{"compound": "W₂Ni₃P", "space_group": "No. 194", "method": "ML-r2SCAN", "mean sound velocity v_m [km/s]": 3.71}